- Li2W2O7 in P-1, chlorine substituting for oxygen (Cl_{O}): ML-HSE06 (remark: further charges may be stable) charge-state transition level (+1/0) referenced to the VBM 3.59 eV
- Al4SbAs3 in P-43m, native antimony interstitial (Sb_{i}): ML-HSE06 (remark: further charges may be stable) acceptor ionization energy (0/-1) 1.18 eV
- SrGa9FePd3 in P4/mmm, (113) surface: ML-r2SCAN E_vac − E_F 3.99 eV
- amorphous In/Hf-doped Al2O3 (18 cation % In and 6 cation % Hf): ML-r2SCAN+rVV10 (remark: a learned potential made the glass) Young's modulus 149 GPa
- Li6RbF12 in R-3: ML-r2SCAN electron effective mass m* 9.9 m₀
- Fe3Si/Si(111), with segregated Y: ML-r2SCAN with HSE06 band edges (remark: this method failed a lab check) n-type SBH 0.24 eV
- CdTeO4 in P2/c, interstitial Te: ML-HSE06 (remark: further charges may be stable) charge-state transition level (+1/0) referenced to the VBM 2.59 eV
- CoGa3/ZnS(001): ML-r2SCAN interfacial energy 0.80 J/m^2
- Ta2Ti4O9 in P-3c1: ML-r2SCAN+U, with HSE06's ε∞ static dielectric constant κ 22.1
- CdRuF6(2 0 1) surface in P4_2/mnm: ML-r2SCAN+U γ_surf 0.41 J/m^2
- I4/mmm Pt2Si(112) covered by Fm-3m PrH2(110): ML-r2SCAN+rVV10 (remark: this method failed a lab check) work of separation 2.43 J/m^2
- KSbTe2 in R-3m, (0001) surface: ML-r2SCAN γ_surf 0.30 J/m^2
- Cd2TeS in P3m1: ML-HSE06 optical dielectric constant 6.17
- P-3m1 TiS2(0001) on F-43m GaP(110): ML-r2SCAN+rVV10 (remark: this method failed a lab check) work of separation 0.29 J/m^2
- Y4PdO8 in Cmmm, (131) surface: ML-r2SCAN+U+rVV10 ionization potential 5.48 eV
- Rb3Zr8Ga4N4O10 in P-3m1: ML-r2SCAN predicted bandgap energy 0.00 eV